Surrogate-model predictions

We ran surrogate HSE06 on the C(O)-Se(O) complex in orthorhombic HfO2 (Pca2_1) (remark: shallow levels aren't counted) and found that its trap level E_t − E_v (2−/4−) is 6.03 eV.

We ran ML-estimated HSE06 on the As(Si)-Ga(O) complex in α-quartz SiO2 and found that its binding energy (energy released on pairing) for Fermi energy at the valence band edge is -0.58 eV.

When As on Si's site next to interstitial Li in 4H-SiC (P63mc) is calculated with ML-predicted HSE06 (remark: shallow levels aren't counted), the trap level E_t − E_v (2+/0) is 2.41 eV.

When the S(O)-Cl(i) complex in monoclinic ZrO2 (P2_1/c) is calculated with ML-estimated HSE06, the binding energy (energy released on pairing) for neutral pair from neutral constituents is 0.47 eV.

When Co diffusing interstitially in GaSb (q = 0) is calculated with ML-predicted r²SCAN, the migration barrier is 0.28 eV.

When Cu on Mo's site next to O on S's site in 2H-MoS2 (P63/mmc) is calculated with ML-predicted HSE06, the binding energy (energy released on pairing) for neutral pair from neutral constituents is 0.26 eV.

We ran ML-r²SCAN on vacancy-assisted diffusion of substitutional C on P sites in GaP (q = 0) and found that its migration barrier is 2.63 eV.

When the Cd(Ga)-V(Ga) complex in beta-Ga2O3 (C2/m) is calculated with ML-estimated HSE06, the binding energy (energy released on pairing) for Cd(Ga)′ + V(Ga)′′ -> (Cd(Ga)–V(Ga))′′′ is -0.37 eV.